Surrogate-model predictions

HfZrO4 in Pc, Ca_Zr-Mn_Hf pair, an ordered alloy | ML-predicted HSE06 (remark: shallow levels aren't counted) | (+2/+1) level measured from the valence band maximum: 0.49 eV